## monoclinic KCe(CO3)2 [#15], neutral Ce vacancy defect, Ce-rich
ML-r²SCAN+U results
energy of formation: 8.89 eV

## Hf2Fe3Pt4 [C2/m]
ML-r2SCAN results
intraband plasma frequency: 3.65 eV

## monoclinic LiGeSiN3 [#9], neutral Li vacancy defect, Li-rich
ML-r2SCAN results
energy of formation: 4.42 eV

## Si0.43Ti0.32Zr0.25OxNy glass (N/(N+O) = 0.36)
ML-r²SCAN with HSE06's shift results
remark: a learned potential made the glass; this method failed a lab check
predicted optical band gap E_g from the Tauc plot: 3.40 eV

## Si0.58Ca0.42OxNy glass (N/(N+O) = 0.76)
ML-r²SCAN+rVV10 results
remark: a learned potential made the glass
energy of formation from the elements: -1.74 eV per atom

## Ba5Zr3CN6 [Fm-3m], (100) surface
an ML model of the study of adsorption in HSE06+D4 (starting from r²SCAN+rVV10's structures) results
CO adsorption energy (HSE06+D4): -2.14 eV

## monoclinic K3MnN3 [#12]
ML-r2SCAN results
G: 18.6 GPa

## Ta [Pm-3n], dilute Ba solute
ML-r2SCAN results
ΔH_sol (elemental solute reference): 5.16 eV

## Y4Pd5Pt [C2/m]
ML-r2SCAN results
intraband plasma frequency: 3.44 eV

## interface of YScO3 with PbZrxSn1−xO3 (x = 0.25), pseudomorphic on PbZr0.75Sn0.25O3(001)
an ML model of a dielectric-dependent hybrid + spin-orbit coupling results
remark: this method failed a lab check
valence-band offset (first layer minus the second layer): -0.50 eV

## interface of Si1−xGex (x = 0.40625) with Ge1−xSnx (x = 0.125), pseudomorphic on Ge(110)
ML-HSE06 + spin-orbit coupling results
remark: this method failed a lab check
conduction-band offset (second layer minus the first layer): 0.03 eV

## NbBr2F2 [Immm]
ML-r²SCAN+rVV10 results
B_0: 26.2 GPa

## tetragonal Nb2Mg [#140], (210) slab
ML-r2SCAN results
electron work function: 3.87 eV

## Lu3Pt/a-Al2O3 stack
ML-r2SCAN results
remark: a learned potential made the glass; this method failed a lab check
WF_eff: 3.38 eV

## BaSeO3 [Pnma]
ML-r2SCAN results
ε(0): 9.8

## cubic LuAl4Cd [#216]
ML-r2SCAN results
intraband plasma frequency: 5.24 eV